| formula | space group | case | method | remark | result |
|---|---|---|---|---|---|
| monolayer GeS on AuAl2(111) | - | - | ML-r2SCAN+rVV10 | - | unrelaxed interfacial cleavage energy 1.24 J/m2 |
| PbDy2S4 | P2/m | - | ML-HSE06 | without LO-TO splitting | highest optical phonon frequency at Γ 300 cm⁻¹ |
| Rb3SmTm2S6 | P-1 | T = 300 K | ML-r2SCAN+rVV10 | - | isotopically pure κ_ph 2.65 W/mK |
| a-SiO2/(Lu,P)O_x/a-HfO2 (Lu:P = 50:50 in the interlayer) | - | - | ML-r2SCAN | a learned potential made the glass; this method failed a lab check; the HfO2 is largely crystalline | V_t shift -0.267 V |
| V2Ru3Ge2 | R3m | V migration by the vacancy mechanism, path: the easiest | ML-r2SCAN on a learned potential's paths | - | E_m 1.84 eV |
| melt-quenched amorphous NbC (atomic ratio Nb:C = 4:96, 3.235 g/cc) | - | - | ML-r2SCAN+rVV10 | a learned potential made the glass | formation energy relative to the pure elements 0.57 eV per atom |
| Re5PtB | Cmcm | (110) surface | ML-r2SCAN | - | electron work function 4.94 eV |
| CaNbF7(11-1) surface | P21/m | from the bulk band edges | ML-r2SCAN | - | E_vac − E_VBM 10.06 eV |